| Compound | Symmetry | Functional | Result |
|---|---|---|---|
| Ta<sub>3</sub>PrB<sub>2</sub> | P6/mmm | ML-r²SCAN | r2SCAN plasma frequency 4.02 eV |
| Pt<sub>4</sub>Ga<sub>9</sub>Sc<sub>11</sub>Pu | Cmmm | ML-r²SCAN | ħω_p 2.10 eV |
| Al<sub>8</sub>Ag<sub>3</sub>Y<sub>3</sub> | Immm | ML-r²SCAN | ħω_p 2.91 eV |
| NdMg2Pt9 | R-3m | ML-r²SCAN | ħω_p 3.76 eV |
| Pd4SnSb | Pnma | ML-r²SCAN | ħω_p 4.14 eV |
| HfMgAs | Pnma | ML-r²SCAN | ħω_p 3.09 eV |
| ordered Sr<sub>0.25</sub>Ba<sub>0.75</sub>Ga | P4/mmm | ML-r²SCAN | ħω_p 3.89 eV |
| TaOsIr2 | Fm-3m | ML-r²SCAN | ħω_p 6.51 eV |
| Sc<sub>5</sub>Si<sub>2</sub>S<sub>3</sub> | C2/m | ML-r2SCAN, from the Fermi surface | average plasma frequency ω<sub>p</sub> 3.55 eV |
| Pd<sub>2</sub>InBaGe | Imm2 | ML-r²SCAN | ħω_p 4.24 eV |
| Y5RhPd2 | Pbam | ML-r²SCAN | ħω_p 2.28 eV |
| Sr2Al3Ge4 | Cmce | ML-r²SCAN | ħω_p 3.57 eV |
| Sr4Mg | I-42d | ML-r²SCAN | ħω_p 2.36 eV |
| Mg<sub>6</sub>Sc<sub>5</sub>Au | Cmmm | ML-r²SCAN | ħω_p 3.06 eV |
| FeDySi<sub>3</sub> | I4mm | ML-r²SCAN | ħω_p 3.57 eV |
| Ti<sub>3</sub>Al<sub>15</sub>CuGe<sub>4</sub>Rh<sub>2</sub> | Cmc2<sub>1</sub> | ML-r²SCAN | ħω_p 2.65 eV |
| BiCu<sub>4</sub>Sr | P-42c | ML-r²SCAN | ħω_p 3.85 eV |
| Sn<sub>3</sub>Ag<sub>9</sub>Ga<sub>6</sub>V<sub>10</sub>Al<sub>28</sub> | P2/m | ML-r²SCAN | ħω_p 2.19 eV |
| Cu<sub>2</sub>Pd<sub>8</sub>Fe | C2/m | ML-r²SCAN | ħω_p 4.10 eV |
| Y2Pt2Ge | Fm-3c | ML-r²SCAN | ħω_p 3.42 eV |
| TbPrZr2Co2Ru6 | P-43m | ML-r²SCAN | ħω_p 3.58 eV |
| Ba6Sc2SnPAu2 | P6/mmm | ML-r²SCAN | ħω_p 1.53 eV |
| Rh<sub>5</sub>Ga<sub>2</sub>Sc<sub>7</sub>Y<sub>2</sub> | Pm | ML-r²SCAN | ħω_p 2.29 eV |
| Ag<sub>8</sub>Cu<sub>4</sub>Ca | I4/mmm | ML-r²SCAN | ħω_p 6.15 eV |
| PtCeSSe<sub>2</sub> | C2/m | ML-r²SCAN | ħω_p 1.13 eV |
| Ni<sub>6</sub>Y<sub>23</sub>GeS<sub>7</sub> | C2/m | ML-r²SCAN | ħω_p 1.50 eV |
| Bi<sub>12</sub>Ru<sub>4</sub>Pr | Im-3 | ML-r²SCAN | ħω_p 1.82 eV |
| Ca2Ni2Ag | Immm | ML-r²SCAN | ħω_p 4.03 eV |
| Ga<sub>3</sub>Cu<sub>8</sub>Zr | P-3 | ML-r²SCAN | ħω_p 4.00 eV |
| As<sub>2</sub>AgP | Fm-3m | ML-r²SCAN | ħω_p 7.52 eV |
| Ca<sub>10</sub>Si<sub>3</sub>NiPt<sub>8</sub>W<sub>2</sub> | I-4 | ML-r²SCAN | ħω_p 1.71 eV |
| Co<sub>13</sub>Cu<sub>3</sub> | Pm-3n | ML-r²SCAN | ħω_p 6.06 eV |